Formula; Space group; Functional; low-frequency dielectric constant
Rb2Co3As4H10O19; P-1; ML-r2SCAN+U+rVV10 and HSE06; 6.4
C17H15BrO2; P21; ML-PBEsol+U; 3.9